Neural-network predictions for materials that may not exist (not simulated directly).

## Sn6Sc2Zn (space group I4/mmm), (109) surface
ML-r2SCAN meta-GGA results
γ_surf: 0.65 J/m2

## LaPuO5 (space group C2/c)
ML-r2SCAN+U results
effective mass of electrons: 4.9 mₑ

## Na8Ir2S6O15 (space group P1)
ML-r2SCAN meta-GGA results
modulus of rigidity: 18.6 GPa

## Zn(0001) on top of MgF2(101)
ML-r2SCAN+rVV10 with HSE06 band edges results
electron barrier height: 2.88 eV

## monolayer SnS2 on Au(111)
ML-r2SCAN+rVV10 with HSE06 band edges results
remark: this method failed a lab check
electron barrier height: 0.17 eV

## AlIrSe3 (space group Pnma), (111) slab
ML-r2SCAN+rVV10 results
γ_surf: 0.70 J/m2

## amorphous Nb0.7Ge0.3O2.35–InGaAs2 interface
ML-r2SCAN with hybrid band edges results
remark: a learned potential made the glass; this method failed a lab check
CBO (insulator relative to the semiconductor): 1.67 eV

## Cu3BeSe4 (space group I-42m)
ML-r2SCAN, quasi-harmonic to first order results
mean linear thermal expansion coefficient at 300 K from r2SCAN: 8.6 ppm/K

## Ca3V2O7 (space group I4/mmm), Ca vacancy migration, ion charge: 2, path: the easiest
ML-r2SCAN+U on a learned potential's paths results
migration energy: 1.26 eV

## amorphous W74Y19Ti7 oxide
ML-r2SCAN meta-GGA results
remark: a learned potential made the glass
zero-frequency dielectric constant: 11.1

## Sr2CaMg3S4O2 (space group I41md)
ML-r2SCAN+rVV10 results
bulk modulus K: 72 GPa

## CaPd2PtO6 (space group Cmmm)
ML-HSE06 hybrid DFT results
estimated energy gap: 0.00 eV

## Ga10Ge3Si3 (space group P-62m)
ML-r2SCAN meta-GGA results
modulus of rigidity: 35.7 GPa

## Al(001) on top of diamond-type C(001)
ML-r2SCAN+rVV10 with HSE06 band edges results
electron barrier height: 4.37 eV

## AlCr2N3 (space group P-3m1)
ML-r2SCAN meta-GGA results
remark: without LO-TO splitting
ω_max(Γ): 699 cm⁻¹

## Tl2AgMnBr6 (space group C2/c)
ML-r2SCAN+U+rVV10 results
estimated energy gap: 0.00 eV

## Sr2P2Ti2OF2 (space group I4/mmm)
ML-r2SCAN meta-GGA results
remark: without LO-TO splitting
ω_max(Γ): 532 cm⁻¹

## Pr(OH)2I (space group P21/m)
ML-r2SCAN meta-GGA results
remark: 4f levels left out
estimated energy gap: 3.59 eV

## amorphous nickel-niobium-tungsten (70 at.% Ni, 23 at.% Nb and 7 at.% W)
ML-r2SCAN meta-GGA results
remark: a learned potential made the glass
E_form: -0.05 eV atom⁻¹

## BeCr2Se4 (space group Fd-3m), Cr–Be exchange defect, charge: 0
ML-r2SCAN meta-GGA results
formation energy of a pair of neighbouring anti-site defects: 2.01 eV

## LiMn3Al4O12 (space group Im-3), Al and Mn on each other's sites, charge: 0
ML-r2SCAN+U results
formation energy of a pair of neighbouring anti-site defects: 0.92 eV

## Ca11B14O32 (space group C2), (110) slab
ML-r2SCAN meta-GGA results
γ_surf: 0.90 J/m2

## Sc2TiO5 (space group Cmc21)
ML-r2SCAN+U results
m_h: 2.47 mₑ

## BaPb3 (space group P-4b2), (110) slab
ML-r2SCAN meta-GGA results
γ_surf: 0.42 J/m2